Predictions of a model fitted to DFT for known or invented materials.

- 1L WSSe (Se side down)/hafnium ditelluride interface: ML-r2SCAN+rVV10 with HSE06 band edges (remark: this method failed a lab check) n-SBH 1.53 eV
- 1L gallium telluride/nickel disilicide (110) interface: ML-r2SCAN+rVV10 with HSE06 band edges (remark: this method failed a lab check) n-SBH 0.86 eV